Neither calculated nor measured, every value below is a machine-learned model's estimate of what the named method would find. Some random noise has been added.

For a system consisting of the Mg(0001)/anti-rutile-type Ti2N(111) stack with 4.7 atoms of Mg per square nanometre between the layers (remark: this method has passed no lab check, and failed one on pairs that react), the surrogate r2SCAN+rVV10 impurity-modified work of separation is 1.5 J/m2.
The surrogate r2SCAN number for the separation energy per unit area (after relaxation, impurity kept on the side that minimizes the energy) of a layer of Ir(111) on a substrate of anti-CdI2-type Ta2C(0001) with 3.4e14 C atoms per square centimetre sandwiched between them (remark: not checked against measurements) is 5.1 J/m2.
In the surrogate r2SCAN description of Sr(001) deposited over Zr at 6.0 atoms per nm² on rock salt-type ZrN(110) (remark: not checked against measurements), the work of separation (relaxed separated slabs minus the joined interface, per unit area, with the impurity on its preferred side) is 1.2 J/m2.
The surrogate r2SCAN result for the work of separation (relaxed separated slabs minus the joined interface, per unit area, with the impurity on its preferred side) of a layer of Ag(111) on a substrate of Ca-ended orthorhombic perovskite-type CaSnO3(010) with 2.1 atoms of C per square nanometre sandwiched between them (remark: not checked against measurements) is about 1.0 J/m².
Next is a layer of Mg(0001) on a substrate of W-ended W2B(001) (CuAl2 structure) with F at a coverage of 0.85 ML sandwiched between them (remark: not checked against measurements), where surrogate r2SCAN puts the interfacial work of separation (both surfaces relaxed, impurity retained by the one that binds it more strongly) at 2.0 J/m².
System: Cu(111) on Nb-ended aluminium diboride-type NbB2(0001) with 2.7 atoms of B per square nanometre where the two meet (remark: this method has passed no lab check, and failed one on pairs that react); functional: surrogate r2SCAN+rVV10; interfacial work of separation: about 4.5 J/m2.
Checked the surrogate r2SCAN interfacial work of separation for an interface holding B at a dose of 1.2e15 cm^-2 between In(101) and rock salt-type HfN(001) (remark: not checked against measurements) and got 1.37 J/m².
The table lists the surrogate r2SCAN+rVV10 relaxed interfacial work of separation for the interface between Cd(0001) and YTaO4(-111) (M′-fergusonite structure) containing C impurities at 9.4e14 cm⁻² (remark: this method failed a lab check: a work of adhesion's change between two substrates) as 0.37 J/m2.
Next is In(101) bonded to TiSi-ended Ti5Si3(10-11) (Mn5Si3 structure) with an amount of N equivalent to 1.42 ML in between (remark: not checked against measurements), where surrogate r2SCAN puts the relaxed work of adhesion at 0.8 J/m2.
For reference, the surrogate r2SCAN+rVV10 work of separation for the Mo(110)/Sr-ended SrZrO3(101) (orthorhombic perovskite structure) junction incorporating S at 8.9 atoms per nm² (remark: this method failed a lab check: a work of adhesion's change between two substrates) is 0.8 J/m².
For TaN(001) (rock salt structure) covered first with B at 9.7 atoms per nm² and then with Al3Sc(111) (remark: not checked against measurements), surrogate r2SCAN gives the work of adhesion (energy per area to part the interface into relaxed surfaces, leaving the impurity where the energy is lower) as 1.93 J/m².
With surrogate r2SCAN, the work of adhesion (energy per area to part the interface into relaxed surfaces, leaving the impurity where the energy is lower) for Sn(100) deposited over Mg impurities at 1.2e15 cm⁻² on TaSi2(10-11) (C40 structure) (remark: not checked against measurements) is 1.3 J/m².
Method: surrogate r2SCAN+rVV10; property: interfacial work of separation (both surfaces relaxed, impurity retained by the one that binds it more strongly); structure: W(110)/MnP-type PtSi(111) with 0.67 ML of O between film and substrate (remark: this method has passed no lab check, and failed one on pairs that react); value: about 1.68 J/m2.
The short answer is that the surrogate r2SCAN relaxed work of separation (impurity left on the energetically preferred surface) for the Pd(001)/ZrO2(101) (tetragonal zirconia structure) junction incorporating 8.8 Cl atoms per square nanometre (remark: not checked against measurements) is 0.11 J/m2.
Question: For the Na(110)-on-rhombohedral perovskite-type LaAlO3(10-10) interface carrying F at a coverage of 1.36 ML (remark: this method failed a lab check: a work of adhesion's change between two substrates), what is the separation energy per unit area (after relaxation, impurity kept on the side that minimizes the energy) in surrogate r2SCAN+rVV10? Answer: about 1.03 J/m2.
